Estimates from a network trained on simulations for possibly hypothetical materials (not simulated directly)

We ran ML-r2SCAN+rVV10 on Rb₂N₃Br in P4/mbm and found that its electron effective mass is 0.71 m_e.

We ran ML-DFT (r2SCAN) on LiY2HO3 in Immm and found that its electron effective mass is 0.70 m_e.

We ran ML-r2SCAN+rVV10 on the potassium yttrium manganese selenide K₂Y₂MnSe₆ in C2/m and found that its electron effective mass is 2.10 m_e.

When TaAs₂Se₆ in R3 is calculated with ML-r2SCAN+rVV10, the electron effective mass is 1.40 m_e.

When B₁₁H₁₄Ag₂I₃NSe₂ in P1̄ is calculated with ML-r2SCAN+rVV10, the electron effective mass is 1.75 m_e.

We ran ML-r2SCAN+rVV10 on Zn₃P₂S₈ in P2₁/c and found that its electron effective mass is 1.22 m_e.

We ran ML-r2SCAN+U+rVV10 on TiPuNa₂Fr₄Cl₁₂ in P1̄ and found that its electron effective mass is 20.4 m_e.

When La2NBrCl2 in C2/m is calculated with ML-r2SCAN+rVV10, the electron effective mass is 1.69 m_e.

When Zr15ReO32 in P1 is calculated with ML-DFT (r2SCAN), the electron effective mass is 18.3 m_e.

When the lithium gallium iodide LiGaI₃ in C2/m is calculated with ML-r2SCAN+rVV10, the electron effective mass is 0.82 m_e.

We ran ML-DFT (r2SCAN) on the strontium scandium titanium sulfide SrSc₂TiS₆ in C2/m and found that its electron effective mass is 1.42 m_e.

We ran ML-r2SCAN+rVV10 on AuCsP₂S₇ in C2/c and found that its electron effective mass is 2.33 m_e.